ML-r²SCAN gives the (100) facet of scandium indium sulfide (Sc$_{3}$InS$_{6}$) (C2) a surface energy of 0.53 J m-2.
an ML model of a dielectric-dependent hybrid + SOC gives the LaSc$_{0.25}$Ga$_{0.75}$O$_{3}$/KNbO$_{3}$ heterojunction on K$_{0.5}$Ag$_{0.5}$TaO$_{3}$(001) (remark: this method failed a lab check) an E$_{c}$(second layer) - E$_{c}$(first layer) of -3.43 eV.
ML-r²SCAN predicts that Tl2(CS3)F2 (P4/mbm) (remark: without LO-TO splitting) has a maximum zone-center phonon frequency (no LO-TO splitting) of 1225 cm-1.
ML-r2SCAN+rVV10 predicts that a NiAl (110)/Ga$_{2}$O$_{3}$ (100) (β-gallia structure) stack (remark: this method failed a lab check) has an ideal work of separation (W$_{sep}$) of 0.86 J m-2.
ML-r²SCAN gives the (201) facet of NH$_{4}$Cd$_{2}$F$_{5}$ (Pmmn) (from the bulk band edges) a valence band maximum below the vacuum level of 7.99 eV.
ML-r²SCAN gives cesium thallium gallium fluoride (CsTl$_{2}$GaF$_{6}$) (C2/m) a formation enthalpy of -2.58 eV atom⁻¹.
ML-HSE06 + SOC gives Si0.125Ge0.875/GaAs0.625P0.375 on Si0.5Ge0.5(001) (remark: this method failed a lab check) an E$_{v}$(first layer) - E$_{v}$(second layer) of 0.65 eV.
ML-r²SCAN predicts that the (120) facet of GaGe$_{3}$N$_{5}$ (Pna2$_{1}$) has a surface energy of 1.69 J m-2.
ML-r2SCAN+rVV10 predicts that AlBi3S2Te4 (P4/mmm, #123) has a modulus of elasticity in shear of 18.3 GPa.
ML-r²SCAN predicts that a neutral zirconium-site vacancy in intermetallic TaZr$_{5}$ (P6/mmm) (Zr-rich) has an E$_{form}$ of 2.50 eV.
ML-r2SCAN on a learned potential's paths gives O migration by the vacancy mechanism in ZrCr8PbO24 (P21/c) (charge: -2, path: the easiest) a migration energy ΔE$_{m}$ of 0.90 eV.
ML-r2SCAN+rVV10 predicts that the (01-1) facet of sodium titanium sulfide (NaTi$_{5}$S$_{10}$) (P-1) has a WF of 4.60 eV.
ML-r2SCAN+rVV10 with HSE06 band edges predicts that Pd(001) on Mg2SiO4(100) (olivine structure) has a φ$_{Bn}$ of 3.99 eV.
ML-r2SCAN with HSE06 band edges gives aluminum substituting for germanium in Mn$_{5}$Ge$_{5}$Ru$_{2}$O$_{24}$ (P2$_{1}$/c) (remark: further charges may be stable) a (0/−) CTL above the VBM of 0.38 eV.
ML-r²SCAN gives V$_{16}$OSe$_{15}$ (Fmm2) (at 300 K) a monoisotopic lattice thermal conductivity of 6.7 W m⁻¹ K⁻¹.
ML-r2SCAN+rVV10 gives strontium tin telluride (Sr$_{2}$SnTe$_{4}$) (Ama2) a formation enthalpy of -1.19 eV atom⁻¹.
an ML model of the study of a defect (r2SCAN+rVV10, against HSE06's band edges, with one trapped carrier's self-interaction removed) predicts that Ag on Zn's site in CdZn2Se3 (Cc) (remark: further charges may be stable) has a defect formation energy for a midgap Fermi level, minimized over the allowed atomic chemical potentials of 0.44 eV.
ML-r²SCAN gives YIn$_{5}$(BO$_{3}$)$_{6}$ (P-3) a modulus of elasticity in shear of 71 GPa.
ML-r²SCAN gives ordered HoAgSe$_{0.25}$S$_{1.75}$ (I4$_{1}$md) an optical dielectric constant of 7.17.
ML-r²SCAN predicts that Al$_{2}$SiO$_{4}$F$_{2}$ (Pnma) has an effective mass of electrons of 0.47 m_0.
ML-r²SCAN predicts that the (100) facet of TeSb$_{4}$As$_{3}$ (Pm) has a surface energy of 0.19 J m-2.
ML-r²SCAN predicts that strontium calcium mercury arsenide (SrCaHgAs$_{2}$) (Cmc2$_{1}$) has a high-frequency dielectric constant ε$_{∞}$ (r2SCAN) of 10.9.
ML-r²SCAN gives SrHg$_{2}$O$_{2}$Cl$_{2}$ (P2$_{1}$/c) an effective mass of electrons of 0.44 m_0.
ML-r2SCAN+rVV10 predicts that an Ir (111)/TaB (101) (CrB structure) stack (remark: this method failed a lab check) has an ideal work of separation (W$_{sep}$) of 5.01 J m-2.
ML-r²SCAN gives the (10-11) facet of AgGaPo$_{2}$ (P3m1) a surface energy of 0.15 J m-2.
ML-r²SCAN predicts that a neutral oxygen-site vacancy in actinium oxide (Ac$_{2}$O$_{3}$) (Ia-3) (O-rich) has an E$_{form}$ of 6.59 eV.
ML-r2SCAN+rVV10 predicts that Te$_{3}$H$_{10}$C$_{3}$S$_{2}$N$_{6}$O$_{8}$ (P2) has a hole effective mass m$_{h}$* of 3.04 m_0.
ML-r2SCAN and r2SCAN+rVV10 predicts that AgCSeO$_{3}$F$_{3}$ (R-3) has an optical dielectric constant of 2.91.
ML-HSE predicts that Sr$_{8}$Al$_{11}$SbO$_{24}$S$_{2}$ (P-4) has a predicted VBM–CBM gap of 3.44 eV.
ML-r2SCAN+rVV10 gives Hf3TiFe8Se16 (P-1) (remark: without LO-TO splitting) a maximum zone-center phonon frequency (no LO-TO splitting) of 266 cm-1.
ML-r²SCAN predicts that the (110) facet of intermetallic Mg$_{2}$NiIr (Fm-3m) has an energy of adsorption of OOH (r²SCAN meta-GGA) of 2.36 eV.
ML-r²SCAN gives Nb5H3 (P1) a modulus of elasticity in shear of 50 GPa.